Machine-learning estimates, not calculations

surrogate r²SCAN+rVV10 gives hexagonal AlB2(10-11) on top of tetragonal TaMoN(001) a work per unit area to separate the interface into two free surfaces of 1.49 J m-2. surrogate r²SCAN+rVV10 predicts that cubic LiTl(110) on top of cubic Pt(111) has a work per unit area to separate the interface into two free surfaces of 3.16 J m-2. surrogate r²SCAN+rVV10 predicts that P2/c InNbO4(11-1) on R-3m SrZrN2(10-14) has a work per unit area to separate the interface into two free surfaces of 1.94 J m-2. surrogate r²SCAN+rVV10 gives cubic Cu(110) on top of cubic K2S(110) (remark: this method failed a lab check: work of separation) a work per unit area to separate the interface into two free surfaces of 1.04 J m-2. surrogate r²SCAN+rVV10 gives Be(0001) on Ti-terminated Ti5Si3(10−11) (remark: this method has passed no lab check, and failed one on pairs that react) a reversible work per unit area to separate the interface into two free surfaces of 3.01 J m-2. surrogate r²SCAN+rVV10 predicts that Mg(0001) on Ni2Si(100) (Co2Si structure) (remark: this method has passed no lab check, and failed one on pairs that react) has a reversible work per unit area to separate the interface into two free surfaces of 2.48 J m-2. surrogate r²SCAN+rVV10 predicts that Pm-3m YMg(100) on Pnma CaTiO3(010) (remark: this method failed a lab check: work of separation) has a work per unit area to separate the interface into two free surfaces of 3.61 J m-2. surrogate r²SCAN+rVV10 gives orthorhombic KNbO3(100) on top of orthorhombic AgCuS(010) a work per unit area to separate the interface into two free surfaces of 0.32 J m-2. surrogate r²SCAN+rVV10 gives tetragonal In(110) on top of orthorhombic SrCaGe(100) (remark: this method failed a lab check: work of separation) a work per unit area to separate the interface into two free surfaces of 1.32 J m-2. surrogate r²SCAN+rVV10 predicts that orthorhombic V2C(111) on top of orthorhombic P(010) (remark: this method failed a lab check: work of separation) has a work per unit area to separate the interface into two free surfaces of 3.06 J m-2. surrogate r²SCAN+rVV10 gives orthorhombic BeSiN2(010) on top of rhombohedral BaGeF6(01-12) a work per unit area to separate the interface into two free surfaces of 1.32 J m-2. surrogate r²SCAN+rVV10 predicts that trigonal Ni2In3(01-11) on top of tetragonal BaTe2(112) (remark: this method failed a lab check: work of separation) has a work per unit area to separate the interface into two free surfaces of 0.89 J m-2. surrogate r²SCAN+rVV10 gives Li(110) on NaF(001) (remark: this method failed a lab check: a work of adhesion's change between two substrates) a reversible work per unit area to separate the interface into two free surfaces of 0.5 J m-2. surrogate r²SCAN+rVV10 predicts that rhombohedral GeSb2Te4(0001) on top of cubic TlCl(110) has a work per unit area to separate the interface into two free surfaces of 0.3 J m-2. surrogate r²SCAN+rVV10 predicts that hexagonal Ti2GaC(0001) on top of tetragonal Mo2B(101) has a work per unit area to separate the interface into two free surfaces of 4.83 J m-2. surrogate r²SCAN+rVV10 gives hexagonal Be(0001) on top of hexagonal MoTe2(0001) (remark: this method failed a lab check: work of separation) a work per unit area to separate the interface into two free surfaces of 0.41 J m-2. surrogate r²SCAN+rVV10 predicts that hexagonal ZrTe(10-11) on top of tetragonal Hf3Si2(100) has a work per unit area to separate the interface into two free surfaces of 2.75 J m-2. surrogate r²SCAN+rVV10 gives Au(001) on Ta-terminated Ta2N(0001) (remark: this method has passed no lab check, and failed one on pairs that react) a reversible work per unit area to separate the interface into two free surfaces of 4.51 J m-2. surrogate r²SCAN+rVV10 predicts that I4/mmm TiH2(112) on P-3m1 SrMg2As2(0001) (remark: this method failed a lab check: work of separation) has a work per unit area to separate the interface into two free surfaces of 1.2 J m-2. surrogate r²SCAN+rVV10 predicts that tetragonal TaRu(110) on top of cubic TiIr3(111) has a work per unit area to separate the interface into two free surfaces of 5.66 J m-2. surrogate r²SCAN+rVV10 predicts that tetragonal Ti5Se4(100) on top of monoclinic TiS3(10-1) (remark: this method failed a lab check: work of separation) has a work per unit area to separate the interface into two free surfaces of 0.76 J m-2. surrogate r²SCAN+rVV10 predicts that tetragonal V8N(100) on top of tetragonal Gd2BiO2(103) has a work per unit area to separate the interface into two free surfaces of 3.13 J m-2. surrogate r²SCAN+rVV10 gives rhombohedral PdCoO2(01-15) on top of rhombohedral KYS2(0001) (remark: this method failed a lab check: work of separation) a work per unit area to separate the interface into two free surfaces of 0.76 J m-2. surrogate r²SCAN+rVV10 predicts that orthorhombic NiB(010) on top of monoclinic TaSb2(10-1) has a work per unit area to separate the interface into two free surfaces of 1.36 J m-2.